Estimates, from a fitted model

Columns: ML-estimated bulk modulus [GPa]; ML-estimated thermal conductivity [W m⁻¹ K⁻¹]; ML-estimated mean atomic volume [Å³ per atom]
Cd1 Cs1 F7 Mn1 27.8 1.08 16.27
Co5Lu 136 26.1 13.61
Ca2Y(CuO2)4 122 3.01 11.92
TiN<sub>0.08</sub>Nb<sub>0.92</sub>AlC 173 29.0 13.70
F6 Mn1 Pd1 24.6 2.74 12.61
Ce1 Ge1 O4 171 8.0 12.67
As2 K3 O8 Pr1 51 1.61 16.00
Ga1 Gd4 Li1 O8 130 2.01 13.41
Sr6YAl(BO3)6 93 1.74 12.19
Ca1 I15 K5 Pt2 13.7 0.444 39.6
As4 Sc7 92 3.79 19.88
Ge3 K6 O9 47.4 2.52 17.18
NaAs0.94Sb0.06F6 7.8 2.78 14.39
LiTa<sub>0.99</sub>Nb<sub>0.01</sub>O<sub>3</sub> (R3c, No. 161) 137 5.2 10.55
Pnma NaSc₀.₉₉₅Cr₀.₀₀₅SiO₄ 113 4.17 11.74
C4 P12 Sm1 38.9 5.8 18.93
As7 Dy2 Ni12 151 4.26 13.75
Cs1 Li1 Se1 20.8 1.00 29.4
CrOCl<sub>0.94</sub>P<sub>0.06</sub> 30.7 7.5 16.10
Co<sub>0.98</sub>Sc<sub>0.02</sub>Ta<sub>2</sub>F<sub>12</sub> 21.9 1.52 13.95
Cs1 Hf2 I9 10.8 0.461 41.8
Eu<sub>0.24</sub>Sm<sub>2.76</sub>ScO<sub>6</sub> 151 2.55 14.48
Ga1 O3 Sc1 197 11.5 10.99
Br1 Cr1 K1 O3 17.8 1.47 20.0